Machine-learning estimates for possibly hypothetical materials.

When Cs2Hg6S7 [P42nm] is calculated with ML-r2SCAN, the isotope-pure κph at room temperature, averaged over directions (BTE, r2SCAN) is 0.3 W/mK.
When Bi(0001) on top of TiSi-terminated Ti₅Si₃(101̄1) is calculated with ML-r²SCAN+rVV10 (remark: this method failed a lab check), the separation work is 1.5 J m-2.
We ran ML-r2SCAN on MgCuO₂ [C2/m] (remark: without LO-TO splitting) and found that its maximum zone-center phonon frequency (no LO-TO splitting) is 584 cm-1.
We ran ML-r²SCAN+U and HSE06 on FeSb₃(AsO₄)₆ [R3] and found that its ε∞ is 3.1.